Estimates from a network trained on simulations for possibly hypothetical materials

K3AgGe2Cl12 in C2/m was studied in ML-r²SCAN shifted to the HSE06 gap, where its photovoltaic efficiency limit of a 0.5 μm film from direct optical transitions equals 5.2 %.